Estimates for ideal, clean interfaces

According to ML-predicted r2SCAN+rVV10, P63/mmc NiSb(10-10) on I-42d CuBS2(101) (remark: this method failed a lab check: work of separation) has a work of separation of 1.08 J/m².

At the ML-predicted r2SCAN+rVV10 level, P4/mbm YB4(001) on P-3m1 Ta2C(10-10) shows a work of separation of 5.36 J/m².

At the ML-predicted r2SCAN+rVV10 level, the bcc K(111)/fcc Pd(100) interface shows a work of separation of 1.54 J/m².

According to ML-predicted r2SCAN+rVV10, the rhombohedral B₆P(011̄2)/hexagonal LiO(0001) interface has a work of separation of 1.38 J/m².

At the ML-predicted r2SCAN+rVV10 level, the zinc-blende ZnTe(111)B/rhombohedral RbPrSe₂(0001) interface shows a work of separation of 0.41 J/m².

According to ML-predicted r2SCAN+rVV10, the trigonal PtSe₂(0001)/monoclinic NbTe₂(201̄) interface has a work of separation of 0.41 J/m².

According to ML-predicted r2SCAN+rVV10, the orthorhombic CaCl₂(100)/tetragonal CuInS₂(101) interface has a work of separation of 0.51 J/m².

According to ML-predicted r2SCAN+rVV10, the α-CdP₂(110)/monoclinic Ga₂Se₃(010) interface has a work of separation of 0.69 J/m².

At the ML-predicted r2SCAN+rVV10 level, the cubic LaRu₂(110)/orthorhombic YFeO₃(001) interface (remark: this method failed a lab check: work of separation) shows a work of separation of 2.63 J/m².

At the ML-predicted r2SCAN+rVV10 level, the cubic Pd₃Sn(111)/tetragonal BaS₃(001) interface (remark: this method failed a lab check: work of separation) shows a work of separation of 1.2 J/m².

At the ML-predicted r2SCAN+rVV10 level, the wurtzite CuI(101̄0)/hexagonal InN(0001)A interface shows a work of separation of 0.95 J/m².

According to ML-predicted r2SCAN+rVV10, the CsCl-type TlCl(100)/orthorhombic LaFeO₃(100) interface has a work of separation of 0.34 J/m².

According to ML-predicted r2SCAN+rVV10, the orthorhombic PdSi(111)/rutile RuO₂(110) interface has a work of separation of 2.66 J/m².

At the ML-predicted r2SCAN+rVV10 level, Fddd TiGe2(010) on Fm-3m Ag(111) shows a work of separation of 1.96 J/m².

According to ML-predicted r2SCAN+rVV10, the fcc Ni(110)/hexagonal WC(112̄0) interface has a work of separation of 4.08 J/m².

At the ML-predicted r2SCAN+rVV10 level, Cmcm VB(010) on Fm-3m KI(110) (remark: this method failed a lab check: work of separation) shows a work of separation of 0.61 J/m².

According to ML-predicted r2SCAN+rVV10, the tetragonal TiAl(110)/rock-salt LiF(100) interface (remark: this method failed a lab check: work of separation) has a work of separation of 0.63 J/m².

At the ML-predicted r2SCAN+rVV10 level, Fd-3m Bi2Ir2O7(111) on I4/mmm TiAl3(101) shows a work of separation of 3.67 J/m².

At the ML-predicted r2SCAN+rVV10 level, the rock-salt InTe(110)/cubic CoSi₂(110) interface shows a work of separation of 1.42 J/m².

According to ML-predicted r2SCAN+rVV10, a Fe(110) coating on Na₂O(111) (antifluorite type) (remark: this method failed a lab check: a work of adhesion's change between two substrates) has a work of separation of 0.58 J/m².

At the ML-predicted r2SCAN+rVV10 level, I4/m Nb4N5(001) on P63/mmc Ru(0001) shows a work of separation of 2.93 J/m².

At the ML-predicted r2SCAN+rVV10 level, the tetragonal Mo₃B₂(110)/rock-salt TbAs(100) interface shows a work of separation of 2.72 J/m².

At the ML-predicted r2SCAN+rVV10 level, the orthorhombic Ru₂Si(010)/cubic Fe₄N(100) interface shows a work of separation of 4.95 J/m².

According to ML-predicted r2SCAN+rVV10, a W(110) coating on TiSi₂(010) (C49 structure) (remark: this method has passed no lab check, and failed one on pairs that react) has a work of separation of 5.18 J/m².

At the ML-predicted r2SCAN+rVV10 level, the fluorite CaF₂(111)/orthorhombic GeAsSe(001) interface shows a work of separation of 0.22 J/m².

According to ML-predicted r2SCAN+rVV10, the B2 TiRe(100)/tetragonal AlInAs₂(100) [zincblende (110)] interface (remark: this method failed a lab check: work of separation) has a work of separation of 3.42 J/m².

At the ML-predicted r2SCAN+rVV10 level, the hexagonal NdGa₂(101̄1)/rhombohedral SrSn₂As₂(0001) interface shows a work of separation of 1.03 J/m².

According to ML-predicted r2SCAN+rVV10, a Rh(001) coating on W-terminated W₂B(001) (CuAl2 type) (remark: this method has passed no lab check, and failed one on pairs that react) has a work of separation of 6.66 J/m².

According to ML-predicted r2SCAN+rVV10, the tetragonal HfH₂(101)/hexagonal Cr₂AlC(0001) interface has a work of separation of 3.6 J/m².

According to ML-predicted r2SCAN+rVV10, the δ-NbN(100)/tetragonal Ta₂Se(001) interface has a work of separation of 1 J/m².

According to ML-predicted r2SCAN+rVV10, the tetragonal Sn(100)/cubic MgAu(110) interface has a work of separation of 1.3 J/m².

At the ML-predicted r2SCAN+rVV10 level, the hexagonal Cr₂AlC(101̄0)/tetragonal Co₂B(211) interface shows a work of separation of 2.69 J/m².